# Machine-learning estimates (not first-principles results)

A neutral W vacancy in Y2Ta12W3C11 [I-4] (W-rich) was studied in ML-r2SCAN, where its defect formation energy equals 2.42 eV.
Within ML-r2SCAN+rVV10, Se₇H₄OClBr [P2₁] is found to have a formation energy from the elements of -0.30 eV per atom.
Within ML-r2SCAN+rVV10, a film of Sr(001) on S-terminated Ti₂SC(0001) (211 MAX structure) (remark: this method failed a lab check) is found to have an ideal work of separation (W_sep) of 2.08 J m⁻².
SrAcCrO₄ [I4mm] was studied in ML-r2SCAN+U and HSE06, where its optical dielectric constant equals 4.31.
a-ZrO2-La2O3-SrO (molar ratio 67.4:16.3:16.3) was studied in ML-r2SCAN+rVV10 (remark: a learned potential made the glass), where its formation energy per atom (E_form) equals -3.66 eV per atom.
WS₂ monolayer contacted by Bi(01-12) was studied in ML-r2SCAN+rVV10, where its work of adhesion W_adh for rigid separation equals 0.34 J m⁻².
Within ML-r2SCAN+rVV10, amorphous La₀.₄₉Ta₀.₄₁Si₀.₁O₁.₉₆ (remark: a learned potential made the glass) is found to have a formation energy per atom (E_form) of -3.44 eV per atom.
amorphous Si₀.₆₂La₀.₂₆Ta₀.₁₂O₁.₉₃ was studied in ML-HSE06 (remark: a learned potential made the glass), where its estimated E_gap (incl. tail states) equals 5.53 eV.
Cmcm TiSi2(010) on Cmcm Gd3NbO7(010) was studied in ML-r2SCAN+rVV10 with HSE06 band edges (remark: this method failed a lab check; 4f levels left out), where its Ec − EF at the interface equals 1.21 eV.
Within ML-r2SCAN+rVV10, amorphous SiBOxNy (Si:B = 75:25, O:N = 61:39) (remark: a learned potential made the glass) is found to have a mass density ρm of 2.41 g/cm³.
The (001) surface of Zr2Sc3Cu2Mo3H2 [P2/m] was studied in ML-r2SCAN, where its adsorption energy E_ads of H at the r2SCAN level equals -0.84 eV.
amorphous Zn₀.₃₉La₀.₃₅Ge₀.₂₆O₁.₄₃₅ was studied in ML-r2SCAN (remark: a learned potential made the glass), where its dielectric constant κ (static) equals 16.3.
Within ML-r2SCAN+rVV10 with HSE06 band edges, a ZnO(10-10) [P6₃mc]/BaSe(100) [Fm-3m] junction is found to have a valence band offset Ev(ZnO) − Ev(BaSe) of -1.08 eV.
Within ML-r2SCAN with HSE06 band edges, an Ag atom occupying a Sb lattice site in monoclinic Sr₂SbScO₆ (remark: further charges may be stable) is found to have a (0/-) defect level above the top of the valence band of 1.47 eV.
Within ML-r2SCAN+rVV10 with HSE06 band edges, P4/mmm CoPt(001) on P-3m1 CaCd2P2(0001) (remark: this method failed a lab check) is found to have an Ec − EF at the interface of 0.73 eV.
CaZr₂O₅ [C2/m] was studied in ML-r2SCAN, where its isotopically pure average lattice thermal conductivity at 300 K (r2SCAN, BTE) equals 2.46 W/m-K.
Within ML-r2SCAN, an isolated Sn solute atom in ruthenium metal [P6₃/mmc] is found to have a solution energy relative to the elemental solute of 0.83 eV.
CaY6V4O20 [P-1] was studied in ML-r2SCAN, where its electron effective mass equals 15.2 m₀.
The (111) face of La₂ZrSe₅ [Pnma] was studied in ML-r2SCAN+rVV10, where its surface energy γ equals 0.80 J m⁻².
Within ML-r2SCAN, La₃Al₂RhO₉ [P-3m1] is found to have a static dielectric constant ε0 of 26.7.
Within ML-r2SCAN, Ca2Y15Ti12In3Pd4 [R3m] is found to have a shear modulus μ of 32.6 GPa.
the Si₁₋ₓGeₓ (x = 0.125)–Si₁₋ₓGeₓ (x = 0.5) heterointerface, (001) orientation, at the in-plane lattice constant of Si₀.₄₃₇₅Ge₀.₅₆₂₅ was studied in ML-HSE06 + SOC (remark: this method failed a lab check), where its conduction band offset Ec(Si₀.₅Ge₀.₅) − Ec(Si₀.₈₇₅Ge₀.₁₂₅) equals 0.36 eV.
Within ML-r2SCAN with HSE06's shift, amorphous Sn₀.₁₉Ge₀.₃₈Te₀.₂₇S₀.₁₆ (remark: a learned potential made the glass; this method failed a lab check) is found to have an estimated optical gap E_opt from Tauc extrapolation of 0.46 eV.
amorphous AlZrMgOxNy (Al:Zr:Mg = 70:19:11, O:N = 74:26) was studied in ML-r2SCAN+rVV10 (remark: a learned potential made the glass), where its formation energy per atom (E_form) equals -2.73 eV per atom.